Surrogate-model predictions for known or invented materials (not first-principles results).

1. SrPd4Cu2Ga (R-3m): ML-r2SCAN E_form -0.41 eV per atom
2. Nd6GaHg15Pd5Pt5 (P1): ML-r2SCAN E_form -0.60 eV per atom
3. Ti5NbIn6 (Immm): ML-r2SCAN E_form -0.25 eV per atom
4. C3H9Cl2CuAgO2 (P2_1/c): ML-r2SCAN+rVV10 E_form -0.47 eV per atom
5. Mg4Sb2N (I4/mmm): ML-r2SCAN+rVV10 E_form -0.57 eV per atom
6. ScRu2Al (Fm-3m): ML-PBEsol E_form -0.50 eV per atom
7. Cs2BaSiO4 (P2_1/c): ML-HSE06 E_form -2.46 eV per atom
8. BaAgBr3 (C2/m): ML-r2SCAN+rVV10 E_form -1.64 eV per atom